Estimated by a model fitted to DFT

Calculations on a NbAu2(11-20) (P6/mmm)/NbN(100) (Fm-3m) junction with ML-r2SCAN+rVV10 yield an ideal work of separation of 2.54 J m-2.